Neural-network predictions for real and hypothetical materials (not first-principles results)

[ML-r²SCAN+rVV10 with HSE06 band edges] F-43m ZnTe(110) on Pnma LaRhO3(110): VBO (film relative to the substrate) = 0.52 eV
[ML-r²SCAN+rVV10] P4/nmm LaCuOS(001) on top of C2/c LaNbO4(010) (remark: this method failed a lab check): work of separation = 0.96 J m-2